Approximate values: calculated results with some random noise added.

What does approximate hybrid DFT (HSE06) give for the pairing energy for Fermi energy at the conduction band edge (positive if bound) of tin at the hafnium position neighboring lutetium at the hafnium position in monoclinic hafnium dioxide (P21/c)? -0.21 eV.
The valence-band edge of the bottom layer above that of the top layer that approximate r2SCAN+rVV10 with HSE06 band edges assigns to MoSe2 on TeO2 (remark: this method failed a lab check: barrier for holes) is -1.11 eV.
The entry for chlorine hopping between interstitial positions in rhombohedral lithium tantalate (singly negative) (remark: In r2SCAN another form that isn't compact lies up to 0.3 eV below the one that the barrier counts from) records the approximate hybrid DFT (HSE06) migration barrier for 3D diffusion as 0.53 eV.
Within the approximate hybrid DFT (HSE06) approximation, the (−/2−) thermodynamic transition level above the valence band edge for Bi on Ge's site next to a vacancy of Ge in diamond-cubic Ge (Fd-3m) takes the value 0.39 eV.
For the segregation energy from bulk In0.5Ga0.5As for Cd substituting for Al, Ga or In at the In0.5Al0.5As/In0.5Ga0.5As(001) interface (0.72·10¹⁴ at./cm²), the approximate DFT (r2SCAN) value is 0.1 eV.
In approximate hybrid DFT (HSE06), the (−/2−) thermodynamic transition level below the conduction band edge associated with an interstitial fluorine atom neighboring zinc at the indium position in bixbyite indium sesquioxide (remark: Zn_In–F_i can rearrange into a lower defect) is 0.71 eV.
Within the approximate hybrid DFT (HSE06) approximation, the segregation energy from bulk Si0.75Ge0.25 for S substituting for Ge or Si at the Si/Si0.75Ge0.25(001) interface (1.66·10¹⁴ at./cm²) (remark: the alloy is an ordered stand-in) takes the value -0.02 eV.
Modelling the W host with P solute at T = 900 K with approximate DFT (r2SCAN), one finds that the Gibbs free energy of grain boundary segregation is -2.48 eV.
For the pairing energy for Fermi energy at the valence band edge (positive if bound) of the germanium vacancy neighboring arsenic at the silicon position in zincblende SiGe (compositionally ordered alloy) (remark: As_Si–v_Ge(0) can rearrange into a lower defect; v_Ge(0) can rearrange into a lower defect), approximate hybrid DFT (HSE06) yields 0.71 eV.
Method: approximate hybrid DFT (HSE06); property: segregation energy relative to bulk silicon; structure: Br as an interstitial at the interface of Si0.75Ge0.25 on Si(110) (1.19×10¹⁴ per cm²) (remark: another sort of site lies lower; the alloy is an ordered stand-in); value: -0.14 eV.
Estimated pairing energy for Fermi energy at the valence band edge (positive if bound) for a nitrogen–boron divacancy in zincblende boron nitride (remark: v_N can rearrange into a lower defect) (approximate hybrid DFT (HSE06)): 2.63 eV.
